{"formula": "AgCNO", "sg": "R-3", "xc": "ML-r²SCAN+rVV10", "bulk modulus [GPa]": 27.3}
{"formula": "ML PtTe2 in contact with Pd(110)", "xc": "ML-r²SCAN+rVV10", "unrelaxed work of separation W_sep [J/m2]": 2.11}
{"formula": "Sr4P2O", "sg": "Fd-3m", "case": "interchange of one P atom and one O atom, charge: 0", "xc": "ML-r²SCAN+rVV10", "energy cost of swapping two nearby atoms [eV]": 3.33}
{"formula": "Ga(010) on top of fluorite-structured ThO2(110)", "xc": "ML-r²SCAN+rVV10 with HSE06 band edges", "Schottky barrier to the conduction band [eV]": 2.69}
{"formula": "Cd4Ga6O12Te", "sg": "I-43m", "xc": "ML-r2SCAN", "bulk modulus [GPa]": 99}
{"formula": "Pd4Se(001) on FeAs2(001), lattice match 3", "xc": "ML-r²SCAN+rVV10 with HSE06 band edges", "remark": "this method failed a lab check", "Schottky barrier to the conduction band [eV]": 0.76}
{"formula": "GaP0.4375As0.5625/Ga0.4375Al0.5625As grown on GaAs(001)", "xc": "ML-HSE06 + SOC", "remark": "this method failed a lab check", "CBO (Al0.5625Ga0.4375As relative to GaAs0.5625P0.4375) [eV]": 0.08}
{"formula": "AlAs(110)–Hf2Au interface", "xc": "ML-r2SCAN", "interfacial energy per unit area (γ_int) [J/m2]": 0.70}
{"formula": "ordered Ga0.2Al0.8N", "sg": "R3m", "xc": "ML-r2SCAN", "estimated electronic band gap [eV]": 3.79}
{"formula": "Sr2Zr3O8", "sg": "C2/m", "xc": "ML-r²SCAN+U", "average electron effective mass [m₀]": 1.31}
{"formula": "Rb2Tc3S6", "sg": "C2/c", "xc": "ML-HSE06", "estimated electronic band gap [eV]": 1.82}
{"formula": "TlSr2IO6", "sg": "R3", "xc": "ML-HSE06", "estimated electronic band gap [eV]": 3.42}